Machine-learning estimates for known or invented materials:

MgAl2Se4 in Fd-3m by ML-r²SCAN → predicted change in band gap per unit volumetric strain -0.92 eV